Estimates for ideal, clean interfaces

| Crystal | Method | Remark | Ideal work of separation [J/m²] |
|---|---|---|---|
| monoclinic indium germanate (110) on a rock-salt nickel oxide (100) substrate | estimated r²SCAN+rVV10 | - | 0.99 |
| cubic lanthanum hexaboride (111) on a L12 trinickel silicide (111) substrate | estimated r²SCAN+rVV10 | - | 2.73 |
| cubic barium stannate (110) on a tetragonal germanium dioxide (110) substrate | estimated r²SCAN+rVV10 | - | 1.04 |
| α-Co2Si(001) on a tetragonal Nb5Te4(110) substrate | estimated r²SCAN+rVV10 | - | 1.79 |
| B2 TbZn(110) on a cubic AuZn(110) substrate | estimated r²SCAN+rVV10 | - | 2.47 |
| cubic Mo3Ge(111) on a trigonal magnesium bromide (0001) substrate | estimated r²SCAN+rVV10 | this method failed a lab check: work of separation | 0.55 |
| cubic iron(110) on an orthorhombic barium bromide (001) substrate | estimated r²SCAN+rVV10 | this method failed a lab check: work of separation | 0.66 |
| body-centered cubic niobium(110) on a cubic lanthanum tristannide (111) substrate | estimated r²SCAN+rVV10 | - | 2.65 |
| hexagonal niobium nitride (10-10) on a tetragonal V8N(110) substrate | estimated r²SCAN+rVV10 | - | 4.39 |
| monoclinic niobium diantimonide (20-1) on a cubic SrHg(111) substrate | estimated r²SCAN+rVV10 | - | 1.42 |
| P-3m1 MgO2H2(0001) on Fm-3m Li2Se(111) | estimated r²SCAN+rVV10 | - | 0.42 |
| Pnma NaMgF3(010) on P63mc MgTe(11-20) | estimated r²SCAN+rVV10 | - | 0.73 |
| cubic V3Sn(110) on a cubic carbon(110) substrate | estimated r²SCAN+rVV10 | this method failed a lab check: work of separation | 6.02 |
| hexagonal zirconium diboride (10-11) on a monoclinic Ni5Ge3(100) substrate | estimated r²SCAN+rVV10 | - | 4.16 |
| tetragonal zinc phosphide (001) on a tetragonal copper cadmium germanium selenide (001) substrate | estimated r²SCAN+rVV10 | - | 0.65 |
| orthorhombic scandium monogermanide (001) on a tetragonal barium tritelluride (100) substrate | estimated r²SCAN+rVV10 | this method failed a lab check: work of separation | 1.56 |
| Pm-3m FeNi3(111) on Pm-3m LaPd3(110) | estimated r²SCAN+rVV10 | - | 3.31 |
| cubic scandium monoselenide (100) on a tetragonal ditantalum boride (101) substrate | estimated r²SCAN+rVV10 | - | 2.73 |
| Pm-3m TiRe(111) on P63mc CuI(0001)B | estimated r²SCAN+rVV10 | this method failed a lab check: work of separation | 1.97 |
| rhombohedral perovskite LaCuO3(01-12) on a hexagonal Nb3Te4(10-10) substrate | estimated r²SCAN+rVV10 | - | 3.09 |
| hexagonal tungsten mononitride (10-12) on an orthorhombic hafnium monosilicide (001) substrate | estimated r²SCAN+rVV10 | - | 3.85 |
| Fm-3m Pb(111) on I-42d MgSiAs2(100) | estimated r²SCAN+rVV10 | this method failed a lab check: work of separation | 0.82 |
| orthorhombic iron carbide (010) on a tetragonal MnIr(101) substrate | estimated r²SCAN+rVV10 | - | 4.35 |
| trigonal BaMg2As2(0001) on a cubic lead selenide (111) substrate | estimated r²SCAN+rVV10 | - | 0.8 |
| antifluorite-type sodium oxide (111) covered by iron(110) | estimated r²SCAN+rVV10 | this method failed a lab check: a work of adhesion's change between two substrates | 0.58 |
| face-centered cubic platinum(111) on a tetragonal Ba4Sb2O(001) substrate | estimated r²SCAN+rVV10 | this method failed a lab check: work of separation | 1.78 |
| tetragonal diplatinum silicide (100) on a tetragonal copper indium diselenide (110) substrate | estimated r²SCAN+rVV10 | this method failed a lab check: work of separation | 1.45 |
| cubic niobium-tin(110) on a hexagonal potassium bismuthide (0001) substrate | estimated r²SCAN+rVV10 | this method failed a lab check: work of separation | 0.94 |
| cubic magnesium stannide (110) on a B1 magnesium oxide (100) substrate | estimated r²SCAN+rVV10 | - | 0.44 |
| tetragonal InGaAs2(100) [zincblende (110)] on a hexagonal tungsten diselenide (0001) substrate | estimated r²SCAN+rVV10 | - | 0.3 |
| Fm-3m Pb(100) on P42/mnm RuO2(110) | estimated r²SCAN+rVV10 | - | 1.39 |
| tetragonal CuAu(110) on a cubic Laves phase YRh2(100) substrate | estimated r²SCAN+rVV10 | - | 3.23 |